Read every value below as a machine-learned estimate of what the stated method would give, not as a calculation or measurement. Some random noise has been added.

For a single P2V defect in germanium with interstitial O attached (remark: all defects neutral), ML-estimated HSE06 gives the stepwise interstitial binding energy as 2.04 eV.
Density functional theory with ML-estimated HSE06 puts the binding energy (separated minus paired, all defects neutral) for the Ni_Si substitutional defect directly beside H on a host lattice site in Si at about 1.58 eV.
Applied to the defect in Ge (Fd-3m) made by adding one Pt atom in an interstitial position to a single Se4V defect, ML-estimated HSE06 gives the neutral-interstitial binding energy as about 1.3 eV.
With ML-estimated HSE06, the overall cluster binding energy (all species neutral, positive when more stable than the fully separated parts) for a vacancy with two Sn and two Mg on neighbouring lattice sites in Ge is 4.04 eV.
Entry for one Co atom in an interstitial position trapped by a dopant-vacancy complex of composition C2V in Ge: ML-estimated HSE06 interstitial detachment energy (cost of moving the added interstitial far from the cluster, all species neutral) = 3.9 eV.
ML-estimated HSE06 predicts the pairwise binding energy for the 1NN complex of Sb at a site normally held by Si with interstitial B in SiGe (F-43m) (remark: all defects neutral) to be 0.79 eV.
For a single Zn interstitial trapped by a cluster of four C substituted next to a vacancy in Si (Fd-3m) (remark: all defects neutral), we find the ML-estimated HSE06 binding energy of the added interstitial to be 4.2 eV.
When a single Al atom replacing Ge with interstitial Al as its nearest neighbour in SiGe (F-43m) is treated with ML-estimated HSE06, the complex binding energy (sum of the two neutral formation energies minus that of the neutral pair) is about 1.8 eV.
